Estimates for ideal, clean interfaces

ML-r²SCAN+rVV10 predicts that an AgBr(100)/NiF₂(110) junction has a work of separation of 0.48 J/m².

ML-r²SCAN+rVV10 predicts that an InP(111)B/KLaTe₂(0001) junction has a work of separation of 0.45 J/m².

ML-r²SCAN+rVV10 gives an YScO₃(100)/Cu₂WS₄(001) junction a work of separation of 0.35 J/m².

ML-r²SCAN+rVV10 gives a MoSi₂(110)/AlB2-type YSi₂(112̄0) junction a work of separation of 2.51 J/m².

ML-r²SCAN+rVV10 gives an AgYTe₂(100)/MoSe₂(0001) junction a work of separation of 0.2 J/m².

ML-r²SCAN+rVV10 gives a Pt₂Si₃(0001)/K₂PdCl₆(111) junction (remark: this method failed a lab check: work of separation) a work of separation of 1.21 J/m².

ML-r²SCAN+rVV10 gives a ScPtSb(110)/Mg₂Si(110) junction a work of separation of 2.1 J/m².

ML-r²SCAN+rVV10 predicts that a MgAu(100)/Nb₃Sn(100) junction has a work of separation of 2.91 J/m².

ML-r²SCAN+rVV10 gives a LaSe(100)/MoP(101̄0) junction a work of separation of 2.3 J/m².

ML-r²SCAN+rVV10 predicts that an YMg(100)/perovskite CaSnO₃(100) junction (remark: this method failed a lab check: work of separation) has a work of separation of 3.84 J/m².

ML-r²SCAN+rVV10 gives an YPt₂(111)/Rh(111) junction a work of separation of 4.25 J/m².

ML-r²SCAN+rVV10 gives a ScB₂(0001)/PrMg(100) junction a work of separation of 4.03 J/m².

ML-r²SCAN+rVV10 gives an YGa₂(112̄0)/PtAl(111) junction a work of separation of 3.37 J/m².

ML-r²SCAN+rVV10 gives an In(001)/MoSi₂(001) junction a work of separation of 1.51 J/m².

ML-r²SCAN+rVV10 gives a Fe₃C(010)/Cu₂ZnGeSe₄(101) junction (remark: this method failed a lab check: work of separation) a work of separation of 2.76 J/m².

ML-r²SCAN+rVV10 predicts that a TiRe(111)/CaMg₂As₂(0001) junction (remark: this method failed a lab check: work of separation) has a work of separation of 2.98 J/m².

ML-r²SCAN+rVV10 predicts that P4/mmm MnIr(101) on F-43m InSb(100) (remark: this method failed a lab check: work of separation) has a work of separation of 2.08 J/m².

ML-r²SCAN+rVV10 gives a Ta₂C(0001)/ZnAs₂(100) junction (remark: this method failed a lab check: work of separation) a work of separation of 2.17 J/m².

ML-r²SCAN+rVV10 gives a Co₂MnAl(110)/Bi₂O₂Se(103) junction (remark: this method failed a lab check: work of separation) a work of separation of 1.61 J/m².

ML-r²SCAN+rVV10 gives a Pt₂Ge(101̄0)/HgCdO₂(100) junction (remark: this method failed a lab check: work of separation) a work of separation of 1.83 J/m².

ML-r²SCAN+rVV10 gives a PrH₂(111)/Ta₂AlC(0001) junction a work of separation of 2.64 J/m².

ML-r²SCAN+rVV10 gives a GaSb(110)/RbO(011) junction a work of separation of 0.25 J/m².

ML-r²SCAN+rVV10 gives a PdCoO₂(011̄5)/ZnGeO₃(0001) junction (remark: this method failed a lab check: work of separation) a work of separation of 1.17 J/m².

ML-r²SCAN+rVV10 gives a PrPt₂(100)/LiH(100) junction (remark: this method failed a lab check: work of separation) a work of separation of 1.44 J/m².

ML-r²SCAN+rVV10 predicts that Pm-3m FeNi3(110) on Pnma Ni3B(010) has a work of separation of 4.7 J/m².

ML-r²SCAN+rVV10 predicts that a CoSn(101̄0)/K₂PdCl₄(111) junction (remark: this method failed a lab check: work of separation) has a work of separation of 1.12 J/m².

ML-r²SCAN+rVV10 gives a Cs(110)/Na(100) junction a work of separation of 0.24 J/m².

ML-r²SCAN+rVV10 predicts that a Nb₃Te(100)/Ca₄Bi₂O(001) junction (remark: this method failed a lab check: work of separation) has a work of separation of 1.26 J/m².

ML-r²SCAN+rVV10 predicts that Im-3m Mo(110) on F-43m ScAuSn(110) (remark: this method failed a lab check: work of separation) has a work of separation of 3.76 J/m².

ML-r²SCAN+rVV10 gives an YPo(100)/AcOBr(001) junction (remark: this method failed a lab check: work of separation) a work of separation of 0.32 J/m².

ML-r²SCAN+rVV10 gives an AlInAs₂(100) [zincblende (110)]/Cu₂ZnSiTe₄(001) junction a work of separation of 0.51 J/m².

ML-r²SCAN+rVV10 gives a ZrMo₂(100)/Cu₃Ge(001) junction a work of separation of 3.42 J/m².